Machine-learning estimates, not calculations

- zinc-blende GaAs [F-43m], interstitial As atom immediately neighbouring the Be_Ga substitutional defect: estimated HSE06 (remark: shallow levels aren't counted) -1/-2 level below the conduction band minimum 0.05 eV
- α-Al2O3 [R-3c], Nb occupying one Al site with Be substituting for Al as its nearest neighbour: ML-estimated HSE06 (remark: shallow levels aren't counted) energy of the +2/+1 transition below the conduction band bottom 7.82 eV